Calculated results with some random noise added

formula & symmetry & case & functional & remark & result \\
\hline
GeO2 & - & Ru_int [+2], rutile & approximate r2SCAN & - & activation energy for migration (along [1 0 0]) 3.16 eV \\
hafnon (HfSiO4) & - & substitutional F on the O sublattice next to a vacancy on the Hf site & approximate HSE06 & F_O–v_Hf(-5) has rearranged away from the named sites; the host may rearrange around F_O–v_Hf(-5); F_O–v_Hf(-5) may not be converged & -3/-5 thermodynamic level (from VBM) 6.29 eV \\
zinc-blende InP & - & 0 state of Se on P moving with a neighbouring V_P & approximate HSE06 & - & migration barrier (in all three dimensions) 2.39 eV \\
zinc-blende GaAs & F-43m & selenium atom occupying an arsenic site beside boron replacing a gallium atom & approximate HSE06 & - & binding energy when E_F lies at the conduction band's bottom -0.56 eV \\
ferroelectric orthorhombic HfO2 & - & Sc on the Hf site next to Zr at a Hf site & approximate HSE06 & - & energy lowering upon pairing, Sc_Hf(-1) + Zr_Hf(0) → Sc_Hf–Zr_Hf(-1) -0.49 eV \\
zinc-blende AlAs & F-43m & C_As-C_As complex & approximate HSE06 & - & binding energy (positive if they attract) (C_As(-1) + C_As(-1) → C_As–C_As(-2)) -0.12 eV \\
wurtzite GaN & P63mc & nearest-neighbor pair of interstitial fluorine and substitutional cadmium on the gallium sublattice & approximate HSE06 & Cd_Ga–F_i(+1) can rearrange into a lower defect; Cd_Ga–F_i can rearrange into a lower defect & transition level above valence band (+1/0) 0.03 eV \\
Si-I & - & nearest-neighbor pair of a H atom at an interstitial site and a vacancy on the Si site & approximate HSE06 & - & E(+1/0) − E_VBM 0.18 eV \\
antiferrodistortive SrTiO3 & - & Mg atom occupying a Ti site paired with a missing O atom & approximate HSE06 & sensitive to the host's soft mode; the perfect host can distort, which the reference lacks; the host may rearrange around Mg_Ti–v_O(+2) & thermodynamic charge transition level (+2/0) from the valence band 0.71 eV \\
Y2O3 & Ia-3 & Cl_O-V_O pair carrying total charge +1, bixbyite & approximate r2SCAN & At the highest saddle the closed shell isn't the lowest electronic state; If the spin changes on the way, to 2 unpaired electrons, the barrier in r2SCAN could be as low as 2.29 eV & hopping barrier for long-range diffusion (in all three dimensions) 2.19 eV \\
wurtzite ZnO & - & Li_Zn-V_Zn pair & approximate HSE06 & Li_Zn probably holds its hole too weakly here & energy lowering upon pairing, Li_Zn(-1) + v_Zn(-2) → Li_Zn–v_Zn(-3) -1.06 eV \\
α-quartz SiO2 & - & Al_Si-Al_Si pair & approximate HSE06 & - & stabilization energy of the pair in Al_Si(0) + Al_Si(0) → Al_Si–Al_Si(0) 0.31 eV \\
4H-SiC & - & nearest-neighbour configuration of As on the Si sublattice and N on the C sublattice & approximate HSE06 & - & binding energy (attraction positive) for As_Si(+1) + N_C(+1) → As_Si–N_C(+2) -0.74 eV \\
alpha-Al2O3 & R-3c & Si substituting for Al & approximate HSE06 & some electrons of Si_Al(-2) may be the host's own; some electrons of Si_Al(-3) may be the host's own & transition level below conduction band (-2/-3) 0.29 eV \\
2H-WSe2 & P63/mmc & complex of the Se monovacancy and a vacancy on the W sublattice at nearest-neighbour separation & approximate HSE06 & v_Se–v_W(-3) may not be converged & association energy for v_Se(-1) + v_W(-2) → v_Se–v_W(-3) 1.55 eV \\
zinc-blende SiGe & - & Sb-on-Si substitution immediately neighbouring As substituting for Si, an ordered alloy & approximate HSE06 & - & pair binding energy (As_Si(+1) + Sb_Si(+1) + e⁻ → As_Si–Sb_Si(+1)) 0.1 eV \\